Neural-network predictions for possibly hypothetical materials (not first-principles results).

formula	space group	theory	ω_LO,max [cm⁻¹]
MgAlO(AsO4)	P21/c	ML-r2SCAN	1017
Bi3CoSn2Se8	C2/m	ML-r2SCAN+rVV10 and r2SCAN	210
ErAgW2O8	P-1	ML-r2SCAN	952
monoclinic barium disilicate	-	ML-r2SCAN	1196
Sc2Ga8Sn4O19	P63/mcm	ML-r2SCAN and HSE06	827
Sr3Gd2Bi4O12	P1	ML-r2SCAN+U and HSE06	643
BeZnTeSe	R3m	ML-r2SCAN+rVV10 and r2SCAN	497
bismuth selenoiodide	Pnma	ML-r2SCAN+rVV10 and r2SCAN	188